Machine-learning estimates, not calculations

Q: What does ML-predicted r2SCAN give for Lu migration by the interstitial mechanism in GaN (space group P63mc) (wurtzite, charge +3)?
A: The migration barrier is 1.53 eV.

Task: estimate the surrogate r2SCAN result for diffusion of interstitial vanadium in hexagonal ZnO (space group P63mc) (wurtzite, 1+ charge state).
Answer: migration barrier 0.99 eV

Task: estimate the ML-HSE06 result for Li on Si's site next to interstitial N in alpha-quartz SiO2 (space group P3221).
Answer: association energy (positive means attraction) for Li_Si³⁻ + N_i⁻ -> (Li_Si-N_i)⁴⁻ -1.68 eV

Q: What does ML-estimated r2SCAN give for the bismuth–vacancy pair moving on the silicon sublattice in hexagonal SiC (space group P63mc) (4H, 1- charge state)?
A: The migration barrier is 4.14 eV.

Task: estimate the surrogate HSE06 result for the (Be_La–O_i) defect complex in hexagonal La2O3.
Answer: association energy (positive means attraction) for Be_La⁰ + O_i²⁺ -> (Be_La-O_i)²⁺ 0.85 eV

Task: estimate the estimated HSE06 result for the (I_O–V_O) defect complex in hexagonal GeO2 (remark: shallow levels aren't counted).
Answer: E(+/3+) - E_VBM 1.96 eV

Q: What does ML-HSE06 give for the (Be_Hf–Sc_Hf) defect complex in polar orthorhombic HfO2 (space group Pca21)?
A: The association energy (positive means attraction) for Be_Hf⁺ + Sc_Hf⁰ -> (Be_Hf-Sc_Hf)⁺ is 1.09 eV.

Q: What does surrogate HSE06 give for the (Zr_Al–F_i) defect complex in alpha-Al2O3 (remark: shallow levels aren't counted)?
A: The E_CBM - E(0/+) is 6.89 eV.

Task: estimate the surrogate r2SCAN result for diffusion of interstitial phosphorus in cubic Y2O3 (space group Ia-3) (bixbyite, 1+ charge state).
Answer: migration barrier 1.46 eV

Task: estimate the estimated HSE06 result for the (P_B–Sr_B) defect complex in c-BN.
Answer: association energy (positive means attraction) for neutral pair from neutral constituents 3.84 eV

Task: estimate the surrogate HSE06 result for P on O's site next to interstitial O in HfZrO4 (space group Pc) (an ordered alloy).
Answer: association energy (positive means attraction) for P_O⁺ + O_i²⁻ -> (P_O-O_i)⁻ 1.77 eV

Q: What does estimated HSE06 give for the (N_i–Ni_i) defect complex in diamond cubic Si (remark: shallow levels aren't counted)?
A: The E(−/0) - E_VBM is 0.76 eV.

Task: estimate the estimated HSE06 result for the (Sc_Zr–Fe_i) defect complex in monoclinic ZrO2 (remark: shallow levels aren't counted).
Answer: E(−/0) - E_VBM 3.98 eV

Q: What does ML-predicted HSE06 give for the (Hf_Al–Ti_La) defect complex in rhombohedral LaAlO3 (remark: shallow levels aren't counted)?
A: The E(0/+) - E_VBM is 4.3 eV.

Task: estimate the ML-HSE06 result for Sn on C's site next to interstitial Cu in C (space group Fd-3m) (remark: shallow levels aren't counted).
Answer: E_CBM - E(0/+) 1.9 eV

Task: estimate the ML-predicted r2SCAN result for diffusion of interstitial tantalum in hexagonal Si3N4 (space group P63/m) (β-phase, neutral charge state).
Answer: migration barrier 1.05 eV

Q: What does ML-estimated HSE06 give for the (P_S–Co_i) defect complex in 2H-MoS2 (space group P63/mmc)?
A: The association energy (positive means attraction) for P_S⁻ + Co_i⁺ -> (P_S-Co_i)⁰ is 0.64 eV.

Q: What does estimated HSE06 give for the (Be_Ga–Re_Ga) defect complex in zinc-blende GaAs (space group F-43m)?
A: The association energy (positive means attraction) for Be_Ga⁻ + Re_Ga⁰ -> (Be_Ga-Re_Ga)⁻ is 0.03 eV.